ML-r2SCAN gives trigonal Y5Zr2Ti2Ga5N2 (space group P-3m1, No. 164) an electron-phonon resistivity at 300 K of 123 μΩ·cm.

ML-r2SCAN gives monoclinic CsTa(AsO4)2(101) surface (space group C2/m, No. 12) a γ_surf of 0.5 J m⁻².

ML-r2SCAN+rVV10 gives monoclinic Tl2MnNp2Se6 (space group C2/m, No. 12) a predicted band gap of 0.7 eV.

ML-r2SCAN gives trigonal Ta3Ti2Mn16Sn3 (space group P3m1, No. 156) a rigidity modulus of 77 GPa.

ML-r2SCAN gives a-Ti67P20B13 (remark: a learned potential made the glass; the modulus is about 15% above a fully relaxed glass's) an elastic modulus of 158 GPa.

ML-r2SCAN with HSE06 band edges gives S-site N in monoclinic Ga4SnS7 (space group Pc, No. 7) (remark: further charges may be stable) a (1-/0) acceptor level above the valence band of 0.7 eV.

ML-HSE06 gives CoMnCr2O6 (space group R3) a predicted band gap of 2.8 eV.

ML-r2SCAN+U predicts that rhombohedral NiTiF6 (space group R-3, No. 148) has a bulk modulus of 25 GPa.